These calculated values have been blurred a little, so none is exact.

System: the Va_{Al}–Va_{O} pair in theta-aluminum oxide (remark: v_Al(-3) may not be converged); functional: approximate HSE; pairing energy (Fermi energy at mid-gap, positive = bound): about 4.09 eV.
At the approximate HSE level, the pairing energy (neutral defects, positive = bound) for the Ta_{Hf}–Y_{Zr} pair in monoclinic ordered Hf0.5Zr0.5O2 (Pc, alloy in an ordered configuration) is about 4.2 eV.
[approximate r²SCAN] The segregation energy E_seg from the GaAs interior for the GaAs/Ge(001) interface containing F interstitials (0.78 x 10^14 cm^-2) is -0.2 eV.
As for the F_{O}–La_{Zr} pair in baddeleyite (zirconium dioxide), the pairing energy (neutral defects, positive = bound) with approximate HSE comes out at about 4.77 eV.
For β-AlGaO3/β-Al1.5Ga0.5O3 on β-AlGaO3(001) (remark: this method failed a lab check: barrier for holes), the valence band discontinuity ΔEv (positive if higher in β-AlGaO3) expected from approximate dielectric-dependent hybrid + spin-orbit coupling is about 0.09 eV.
The approximate HSE metastable ε(1+/0) − Ev for the Va_{Ga}–H_{i} pair in beta-gallium(III) oxide (remark: the host may rearrange around v_Ga–H_i(+1); v_Ga–H_i can rearrange into a lower defect) is 1.65 eV.
Question: For the Al_{Hf}–Si_{Hf} pair in ferroelectric orthorhombic hafnia, what is the ε(0/1−) − Ev in approximate r²SCAN? Answer: about 0.05 eV.
